Estimates, from a fitted model

Columns: ML-estimated band gap energy [eV]; ML-estimated polycrystalline Young's modulus [GPa]; ML-estimated bulk modulus [GPa]; ML-estimated melting point [K]
CsPbBr1.38Cl1.62 is 2.63, 21.4, 18.2, 794
VNa7N4 is 1.85, 72, 54, 1113
Ga0.9In0.1P is 2.24, 127, 84, 1509
SnZnCaS4 is 2.61, 51, 40.0, 1230
NaTa0.6Nb0.4O3 is 3.61, 176, 131, 1763
H0.6Na0.4GaO2 is 4.62, 105, 77, 1276
Dy2Se3 is 1.82, 83, 71, 1923
Sr3Ga2(PO4)4 is 5.81, 100, 74, 1490